Machine-learning estimates, not calculations

surrogate HSE06 run on HfZrO4 [Pc], lithium on the zirconium site paired with a Ti_Hf substitution, an ordered alloy (remark: shallow levels aren't counted) finished: -3/-4 charge-state transition energy above the VBM = 4.33 eV
ML-predicted HSE06 run on monoclinic HfO2 [P21/c], complex of P in place of one Hf atom and a Na atom at an interstitial site (remark: shallow levels aren't counted) finished: +2/0 thermodynamic level (from VBM) = 3.82 eV
ML-HSE06 run on wurtzite AlN [P63mc], Nb-on-Al substitution as a nearest neighbour of a vacancy on the N sublattice (remark: shallow levels aren't counted) finished: (+4/+3) level measured from the valence band maximum = 0.16 eV
ML-HSE06 run on monoclinic ZrO2 [P21/c], single Li atom replacing Zr next to the Ta-on-Zr substitution (remark: shallow levels aren't counted) finished: thermodynamic charge transition level (+1/0) from the valence band = 0.93 eV
ML-predicted HSE06 run on β-Ga2O3, Mo on Ga's site next to interstitial Co (remark: shallow levels aren't counted) finished: transition level above valence band (+4/+3) = 1.56 eV
ML-HSE06 run on rutile SnO2, La on the Sn site paired with a K_i interstitial (remark: shallow levels aren't counted) finished: transition level above valence band (+2/+1) = 0.11 eV
ML-HSE06 run on cubic BAs [F-43m], Cl occupying one As site and the Be-on-B substitution side by side (remark: shallow levels aren't counted) finished: ε(0/-1) − E_V = 1.64 eV
ML-estimated HSE06 run on bixbyite Y2O3, single Fe interstitial in the first coordination shell of the Ge-on-Y substitution (remark: shallow levels aren't counted) finished: thermodynamic +4/+3 level above the valence band = 0.93 eV
ML-predicted HSE06 run on SiGe, ordered as zinc blende (the real alloy is random), Pt on Ge's site next to interstitial F (remark: shallow levels aren't counted) finished: ε(+1/-1) above the valence band maximum = 0.36 eV
estimated HSE06 run on bulk 2H-MoS2, complex of Ca at a Mo site and Ca substituting for Mo (remark: shallow levels aren't counted) finished: ε(-1/-2) − E_V = 0.79 eV
surrogate HSE06 run on diamond cubic Si, Au on Si's site next to interstitial Co (remark: shallow levels aren't counted) finished: ε(+1/0) − E_V = 0.3 eV
ML-predicted HSE06 run on bulk hexagonal BN, Fe on B's site next to W on B's site (remark: shallow levels aren't counted) finished: transition level above valence band (+3/+2) = 0.21 eV
ML-estimated HSE06 run on MgO [Fm-3m], 1NN complex of Hf substituting for Mg with La at a site normally held by Mg (remark: shallow levels aren't counted) finished: (+1/0) level measured from the valence band maximum = 6.26 eV
ML-predicted HSE06 run on θ-Al2O3 [C2/m], complex of a Sc_Al substitution and a Si_Al substitution (remark: shallow levels aren't counted) finished: position of the +1/-1 level above the VBM = 5.91 eV
ML-predicted HSE06 run on wurtzite GaN, Ge on the Ga site next to a Nb_Ga substitution (remark: shallow levels aren't counted) finished: +3/+2 thermodynamic level (from VBM) = 1.61 eV
estimated HSE06 run on InGaZnO4 [P2/m], Li on Zn's site next to Na on Ga's site, an ordered alloy (remark: shallow levels aren't counted) finished: ε(+1/0) above the valence band maximum = 0.48 eV
ML-HSE06 run on zinc-blende InP [F-43m], As at a site normally held by In as a nearest neighbour of Cr at an interstitial site (remark: shallow levels aren't counted) finished: transition level for +2/+1 relative to the VBM = 0.59 eV
ML-estimated HSE06 run on 4H-SiC [P63mc], titanium at a silicon site beside titanium at a silicon site (remark: shallow levels aren't counted) finished: ε(0/-1) above the valence band maximum = 2.85 eV
ML-HSE06 run on cubic GaAs, nearest-neighbor pair of the Ga vacancy and a Li_Ga substitution (remark: shallow levels aren't counted) finished: -1/-2 charge-state transition energy above the VBM = 0.66 eV
ML-predicted HSE06 run on diamond (C), Co_C substitution next to a H_i interstitial (remark: shallow levels aren't counted) finished: thermodynamic charge transition level (+1/0) from the valence band = 1.33 eV
surrogate HSE06 run on hafnon, HfSiO4, Ga on Hf's site next to Y on Si's site (remark: shallow levels aren't counted) finished: transition level above valence band (+1/0) = 0.62 eV
estimated HSE06 run on α-quartz SiO2, Cu_i-Li_i pair (remark: shallow levels aren't counted) finished: ε(+2/0) − E_V = 4.38 eV
ML-predicted HSE06 run on zinc-blende AlAs, single O atom replacing As adjacent to Cu substituting for Al (remark: shallow levels aren't counted) finished: transition level for 0/-1 relative to the VBM = 0.52 eV
ML-HSE06 run on zinc-blende CdTe [F-43m], F_Te-Hf_Cd pair (remark: shallow levels aren't counted) finished: +1/-1 level, VBM-referenced = 1.51 eV